Machine-learning estimates, not calculations

tetragonal Sr$_4$P$_2$O(101) on cubic KCl(100) by ML-predicted r2SCAN+rVV10 => separation work 0.47 J/m^2
Ta-terminated ε-Fe2N-structured Ta$_2$N(0001)–Co(0001) interface by ML-predicted r2SCAN+rVV10 (remark: this method has passed no lab check, and failed one on pairs that react) => ideal work of separation (W$_{sep}$) 5.68 J/m^2